# Predictions of a model fitted to DFT for real and hypothetical materials

[ML-r2SCAN+rVV10] Cl₁₆Cs₂Ge₃I₆In₆Lu₆ in #166: average electron effective mass = 0.69 m_0
[ML-r²SCAN] Ge2SnS6 in Ibam: average electron effective mass = 0.70 m_0
[ML-r2SCAN+rVV10] Cs₂TlInBr₆ (cesium thallium indium bromide) in #225: average electron effective mass = 0.33 m_0
[ML-r2SCAN+U+rVV10] Br₃Fe₂I₈RuTi in #1: average electron effective mass = 8.1 m_0
[ML-r2SCAN+rVV10] GeK₄Se₄ in #114: average electron effective mass = 0.59 m_0
[ML-r2SCAN+rVV10] SrLi₄Be₂I₁₀ (strontium lithium beryllium iodide) in #29: average electron effective mass = 1.18 m_0
[ML-r2SCAN+U] AcScO₃ (actinium scandium oxide) in #62: average electron effective mass = 1.10 m_0
[ML-r²SCAN] Cs3EuSb2O6 in P-3m1: average electron effective mass = 8.1 m_0